These calculated values have been blurred a little, so none is exact.

With the approximate DFT (r2SCAN) functional, the vacancy formation energy for silver-vacancy-assisted migration of silver-site tin in Ag (elemental silver) works out to about 0.7 eV.
Evaluating the transition level above valence band (0/-1) for Sn on Si's site in α-quartz SiO2 (P3221) with approximate PBE0 gives about 6.22 eV.
Next is La on Hf's site next to Ta on Hf's site in HfZrO4 (Pc, an ordered alloy) (remark: some electrons of La_Hf–Ta_Hf(-3) may be the host's own; some electrons of La_Hf–Ta_Hf(-4) may be the host's own), where approximate DFT (r2SCAN) puts the transition level above valence band (-3/-4) at about 4.9 eV.
At the approximate DFT (r2SCAN) level, the metastable transition level above valence band (+1/0) for O$_{\mathrm{N}}$–O$_{\mathrm{N}}$ in sinoite (disilicon dinitride oxide) (remark: the host may rearrange around O_N–O_N(0)) is 2.34 eV.
